CdAl2O4 (space group I-4) was studied in ML-r2SCAN shifted to the HSE06 gap, where its photovoltaic efficiency limit of a 0.5 μm film from direct optical transitions equals 0.0 %.
C38H8F20Mo2Nb2O8 (space group P-1) was studied in ML-r2SCAN+rVV10 shifted to the HSE06 gap, where its photovoltaic efficiency limit of a 0.5 μm film from direct optical transitions equals 11.8 %.